- BaCu3InS4 (space group Ama2, No. 40): ML-r2SCAN mean electron mass 0.273 m_e
- MoNiO4 (space group Cmcm, No. 63): ML-r2SCAN mean electron mass 5.6 m_e
- Cu3ZnO4 (space group I-42m, No. 121): ML-r2SCAN mean electron mass 2.02 m_e
- Li8Al2S7 (space group R3m, No. 160): ML-r2SCAN mean electron mass 0.53 m_e